Estimates, from a fitted model

Columns: ML-estimated work function Φ [eV]; ML-estimated Debye θ [K]; ML-estimated rigidity modulus [gigapascals]; ML-estimated melting temperature T_m [K]; ML-estimated mean atomic volume [Å³]
Pr0.8Dy0.2B5.87: 3.07 668 110 2857 10.10
Bi1.75In0.25Te1.85S1.15: 5.15 162 18 906 30.5
Hf3Si: 3.62 270 75 2324 19.61
SbTeSe2Br6 [P212121]: 5.18 125 6.6 473 33.1
Te0.19Se0.81: 5.02 157 12 566 27.8
Lu0.6Si0.4: 3.34 295 62 2192 22.0
Sn2TeI2: 4.82 137 11 741 36.1
Fe2Sr0.6B1.4O5: 3.95 462 47 1515 10.83
CH5N0.5I1.5SnCl3: 4.80 147 4.6 413 20.2
Nb2VSe6: 5.48 224 26 1462 21.0
La0.05Ba0.95As6: 4.01 196 16 1006 26.9
KOs2As2: 1.32 209 30 1563 20.8
BaGa2GeTe6: 4.68 170 14 1009 33.2
Tb0.98Sm0.02: 2.96 172 22 1550 32.1
KYInPS6: 4.83 237 16 1171 24.2
Ca0.8La0.2B6: 2.63 866 110 2664 10.20
Ti2SnSe6: 5.51 208 21 1199 23.3
Sc2N [R-3m]: 2.96 548 64 2282 15.74
Cd1.7Sn0.3N2: 4.54 315 46 1166 14.55
LaSeBr: 4.31 205 21 1474 29.6
Ir0.75Co0.25: 5.26 386 170 2115 13.49
Ag1.99Te0.25S0.75 [P21/c]: 5.04 153 14 1106 19.87
Sr0.1La0.9MnO3: 4.38 452 71 2007 12.04
PdZnSe2: 5.15 216 20 1179 21.2
SbP2N3SO10: 5.75 294 15 675 14.33
NiSnNCl3F6: 6.18 199 9 460 18.58
La0.9Tm0.1B6.2: 2.88 723 120 2953 10.16
Ca0.7La0.3B6: 2.60 885 130 2670 10.00
W2CF8: 5.34 208 14 676 14.49
Ir0.67Se1.92S0.08: 5.17 268 56 1327 19.69
CeP6: 4.18 344 32 1218 20.3
Sr0.08Ca1.92N: 3.09 303 17 1345 24.3